A machine-learned model estimated all of the following values to approximate the stated functional; they are not calculations or measurements. Some random noise has been added.

The surrogate r2SCAN prediction for the segregation energy per dopant atom of one N atom in an interstitial position located at the Si(100)/Ca boundary (remark: an idealized interface) is about -2.5 eV.
The surrogate r2SCAN value of the segregation energy (energy change on moving the dopant from inside the semiconductor to its most stable interface site) for one In atom in place of a host Ge atom at the buried interface of La2Ni3-covered Ge(110) (remark: an idealized interface) is -0.8 eV.
Next is a single Pd interstitial where RhSn meets Si(111) (remark: an idealized interface), where surrogate r2SCAN puts the best-site segregation energy at -1.4 eV.
We consider the Zr_i defect at the interface between NiGe (MnP type) and Ge(100) (remark: an idealized interface), for which the surrogate r2SCAN segregation energy is about -2.65 eV.
With exchange and correlation described by surrogate r2SCAN, the interfacial segregation energy (energy at the preferred interface site, taking the semiconductor interior as zero) for the YPb2 (relaxed from COD 1523371)/Si(100) interface with interstitial Mn (remark: an idealized interface) is -2.1 eV.
For a system consisting of the a-TiZrO4/Ge(100) interface with the Al interstitial (remark: an idealized interface; a learned potential made the glass), the surrogate r2SCAN interfacial segregation energy (energy at the preferred interface site, taking the semiconductor interior as zero) is -5.9 eV.
The predicted segregation energy (dopant energy at the best interface site minus that inside the semiconductor) for an interstitial Cu atom at the interface of SiGe(100) with an overlayer of Y3Si5 (remark: an idealized interface), using surrogate r2SCAN, is -2.68 eV.
Next is the TiAl2 (relaxed from COD 1528043)/Si(100) heterointerface hosting an interstitial vanadium atom (remark: an idealized interface), where surrogate r2SCAN puts the interfacial segregation energy (energy at the preferred interface site, taking the semiconductor interior as zero) at -2.1 eV.
Applied to a single P atom replacing Si sitting between the Pd2Ga film and the Si(110) surface (remark: an idealized interface), surrogate r2SCAN gives the interfacial dopant segregation energy as -1.13 eV.
Note that the surrogate r2SCAN best-site segregation energy (interface minus semiconductor interior) for an interface between W and SiGe(100) containing the Cr interstitial (remark: an idealized interface) is about -2.23 eV.
Based on surrogate r2SCAN, the bulk-to-interface segregation energy for an extra S atom between lattice sites at the interface between CaGe and SiGe(100) (remark: an idealized interface) is estimated at -3.3 eV.
The surrogate r2SCAN value of the interface segregation energy (lowest-energy interface site minus semiconductor bulk site) for a single As atom replacing Si at the plane of contact between Ti2Pd3 (relaxed from COD 1522188) and SiGe(110) (remark: an idealized interface) is about -0.7 eV.
The surrogate r2SCAN functional places the best-site segregation energy (interface minus semiconductor interior) for the Fe_i defect at the interface between La and Si(100) (remark: an idealized interface) at about -1.95 eV.
Within the surrogate r2SCAN approximation, the segregation energy (final minus initial energy as the dopant leaves the semiconductor interior for the best interface site) for the H_i defect at the interface between a-Hf2La2O7 and Si(100) (remark: an idealized interface; a learned potential made the glass) takes the value -1.1 eV.
Q: What is the surrogate r2SCAN minimum segregation energy (interface minus semiconductor interior, at the most favourable site) for Ga on a host lattice site at the interface of TiRu on Si(100) (remark: an idealized interface)? A: about -1.06 eV.
The short answer is that the surrogate r2SCAN interface segregation energy (lowest-energy interface site minus semiconductor bulk site) for a substitutional Bi atom at the interface of Si(110) with an overlayer of TiIr (remark: an idealized interface) is about -1.4 eV.
Property: dopant segregation energy; system: the V3Ge/Si(110) heterointerface hosting an interstitial Ti atom (remark: an idealized interface); surrogate r2SCAN value: about -2.6 eV.
Checked the surrogate r2SCAN dopant segregation energy (positive if the dopant prefers the semiconductor interior to every interface site) for the Ta_i defect at the interface that Si(100) forms with Ni2B (remark: an idealized interface) and got -2.0 eV.
